Surrogate-model predictions

{"compound": "4H-SiC", "system": "substitutional Al on the Si site and the Fe_i defect side by side", "method": "estimated HSE06", "charge-conserving binding energy for Al_Si(-1) + Fe_i(0) → Al_Si–Fe_i(-1) [eV]": 0.18}